Rough figures, taken from calculations and perturbed at random

Formula & Space group & Case & Theory & Remark & ε(+5/+3) − Ev [eV] \\
\hline
HfO2 & Pca21 & Mg on Hf's site next to N on O's site & approximate DFT-HSE06 & the host may rearrange around Mg_Hf–N_O(+5); Mg_Hf–N_O(+5) may not be converged & 0.61 \\